These calculated values have been blurred a little, so none is exact

theta-Al2O3, Mg_Al substitution next to Si in place of one Al atom | approximate HSE06 | (0/-2) level measured from the valence band maximum 6.05 eV
monoclinic HfO2 (P21/c), Nb on Hf's site next to interstitial H | approximate HSE06 | transition level above valence band (-1/-2) 5 eV
HfZrO4 (Pc), F_O substitutional defect with a single F atom replacing O as its nearest neighbour, an ordered alloy | approximate HSE06 | location of ε(+2/-2) above the valence band edge 5.22 eV
w-AlN, complex of boron replacing an aluminum atom and carbon replacing a nitrogen atom | approximate HSE06 (remark: B_Al–C_N(+3) has rearranged away from the named sites) | thermodynamic charge transition level (+3/+2) from the valence band 1.06 eV
wurtzite GaN, Be_Ga substitutional defect and the Ca_Ga substitutional defect side by side | approximate HSE06 | position of the -1/-2 level above the VBM 1.43 eV
C (Fd-3m), substitutional Be on the C sublattice paired with substitutional Ge on the C sublattice | approximate HSE06 | -1/-2 ionization level above the VBM 4.39 eV
β-Ga2O3, beryllium replacing a gallium atom paired with beryllium at a gallium site | approximate HSE06 | transition level above valence band (0/-1) 1.28 eV